Estimates, from a fitted model

Columns: ML-estimated highest phonon frequency [wavenumbers]; ML-estimated energy of formation [eV/atom]
VGa$_2$ intermetallic = 302, -0.21
ytterbium phosphide Yb$_3$P$_5$ = 380, -1.15
hexagonal In$_5$AsC$_3$ (P6$_3$/mmc) = 644, 0.40
zinc barium oxide ZnBa$_2$O$_4$ = 671, -2.30
cesium rubidium thallium chloride CsRb$_{0.009}$Tl$_{0.891}$Cl$_3$ = 273, -1.53
FeSbTi = 277, -0.45
CsNaO = 341, -1.33
Y$_2$SrGe$_3$O$_{10}$ = 878, -2.83
VEuLi$_2$I$_2$O$_{10}$ = 904, -1.88
GaBaSiF = 357, -1.77
calcium chromium praseodymium oxide Ca$_{0.1}$CrPr$_{0.9}$O$_3$ = 709, -3.15
barium iridium vanadium oxide BaIr$_{0.39}$V$_{0.61}$O$_3$ = 817, -2.56
strontium tantalum zinc oxide Sr$_3$Ta$_2$ZnO$_9$ = 843, -3.14
Hf$_{0.04}$Zr$_{0.96}$GeO$_4$ = 807, -2.91
Sr$_{1.98}$La$_{0.02}$Fe$_{0.74}$Ni$_{0.25}$Te$_{0.9}$O$_6$ = 757, -2.35
cesium tin arsenide Cs$_2$SnAs$_4$ = 283, -0.44
K4BaP2 = 225, -0.59
cerium yttrium sulfide CeYS$_3$ = 314, -2.40
orthorhombic Nb$_4$N$_6$O (Pnnm) = 836, -1.22
barium iridium oxide BaIrO$_4$ = 773, -1.63
SeRb$_6$S$_6$ = 423, -1.10
Ti0.1Fe2.9O4 = 648, -1.72
Yb11Ga10 (I4/mmm) = 156, -0.57
La2IrO6 = 763, -2.48